Task: estimate the ML-hybrid DFT (HSE06) result for HgSrS2 in I-42m.
Answer: estimated band gap Eg 1.97 eV